## Fm-3m titanium carbide (100) on top of Pm-3m strontium zirconate (100), coincidence cell 3
ML-r²SCAN+rVV10 results
remark: this method failed a lab check
W_sep: 1.87 J m⁻²

## LiSbP2O8 (R-3, no. 148)
ML-DFT-HSE06 results
ε_inf: 2.80

## Zn9Ta2Ca3 (Immm, no. 71)
ML-DFT-r2SCAN results
incompressibility: 71 GPa

## H2Ni2TeO6 (C2/m, no. 12)
ML-r²SCAN+U results
hole effective mass mh*: 3.9 m₀

## K2Sc6Se9 (P63/mcm)
ML-r²SCAN+rVV10 results
shear elastic modulus: 26.9 GPa

## AlP0.125As0.875/GaSb0.75As0.25 heterostructure on In0.269Ga0.731As(110)
ML-HSE06 + spin-orbit coupling results
remark: this method failed a lab check
CBM of GaAs0.25Sb0.75 relative to AlAs0.875P0.125: -0.02 eV

## NdGeC6 (P6/mmm, no. 191)
ML-DFT-r2SCAN results
shear elastic modulus: 64 GPa

## In5Ni3Zn2Na5O15 (Cmcm, no. 63)
ML-DFT-r2SCAN results
predicted energy band gap: 1.40 eV

## Fd-3m YIr2(100) on F-43m ZnS(100)
ML-r²SCAN+rVV10 with HSE06 band edges results
remark: this method failed a lab check
Schottky barrier to the conduction band: 1.50 eV

## SrSn0.75Zr0.25O3/barium titanate heterostructure on NdScO3(001)
an ML model of a dielectric-dependent hybrid + spin-orbit coupling results
remark: this method failed a lab check
CBM of BaTiO3 relative to SrZr0.25Sn0.75O3: -1.38 eV

## Zn2Nb2La27 (0 0 1) (P4/nmm, no. 129)
ML-DFT (LDA) results
surface formation energy: 0.78 J m⁻²

## glassy Ge30Si26Ga12S32
ML-r²SCAN+D3 results
remark: a learned potential made the glass
predicted electronic gap not counting tail states: 1.56 eV

## amorphous In40Ge27Se33
ML-r²SCAN with HSE06's shift results
remark: a learned potential made the glass; this method failed a lab check
predicted band gap energy by the Tauc method: 0.35 eV

## PuSc2Li3S6 (C2/m, no. 12)
ML-DFT-r2SCAN results
r2SCAN high-frequency relative permittivity: 6.27

## Ir3V (Pm-3m, no. 221)
ML-PBEsol + spin-orbit coupling results
electron-phonon resistivity at 300 K: 11.7 μΩ-cm

## In3Cr5Y2Gd15S35 (Cc, no. 9), 300 K
ML-DFT-r2SCAN results
isotopically pure κph: 0.96 W/(m K)

## 2L-MnSe
ML-r²SCAN+rVV10 results
remark: this method failed a lab check
work of separation W_sep: 0.350 J m⁻²

## AuAsOS (1 0 -2) (P2_1, no. 4)
ML-DFT-r2SCAN results
ionization potential (IP): 5.86 eV

## ScHf2AlN (P4/mmm)
ML-DFT-r2SCAN results
enthalpy of formation: -0.97 eV atom⁻¹

## vanadium on top of AlGaAs2(110)
ML-DFT-r2SCAN results
interfacial energy: 0.54 J m⁻²

## P6_3mc magnesium telluride (11-20) on top of P-3m1 platinum disulfide (0001)
ML-r²SCAN+rVV10 results
remark: this method failed a lab check
W_sep: 0.23 J m⁻²

## amorphous Bi75Ba25 oxide
ML-r²SCAN+rVV10 results
remark: a learned potential made the glass
formation energy E_f: -1.63 eV atom⁻¹

## C2/c Cu6Sn5(001)/C2/c strontium germanate (11-1) interface
ML-r²SCAN+rVV10 with HSE06 band edges results
remark: this method failed a lab check
Schottky barrier to the conduction band: 0.95 eV

## ZnMg2S3 (Cc, no. 9), substitutional Cl impurity at the S site (Cl_S)
ML-r²SCAN with HSE06 band edges results
remark: further charges may be stable
(0/−1) defect level above the top of the valence band: 3.79 eV

## Y2SeO6 (I41/a), at 300 K
ML-DFT-r2SCAN results
isotopically pure κph: 6.5 W/(m K)

## Al13Os4 (3 1 0) (C2/m, no. 12)
ML-DFT-r2SCAN results
surface formation energy: 1.69 J m⁻²

## CaSr2Ba3S6 (I422, no. 97)
ML-r²SCAN+rVV10 results
electron effective mass m*: 0.46 m₀

## β-Ga0.5Al1.5O3/β-AlGaO3 heterostructure on β-Ga2O3(001)
an ML model of a dielectric-dependent hybrid + spin-orbit coupling results
remark: this method failed a lab check
CBM of β-AlGaO3 relative to β-Al1.5Ga0.5O3: -0.37 eV

## Ag2CdGe6Te6Se3 (01-12) (P-3m1, no. 164)
ML-r²SCAN+rVV10 results
work function: 4.85 eV

## Re in Ti at 600 K
ML-DFT-r2SCAN results
GB segregation free energy: -0.44 eV

## RhAsIr (P2_1, no. 4)
ML-r²SCAN+rVV10 results
enthalpy of formation: -0.28 eV atom⁻¹

## Au2Bi on AlGaN2(10-10)
ML-DFT-r2SCAN results
interfacial energy: 1.44 J m⁻²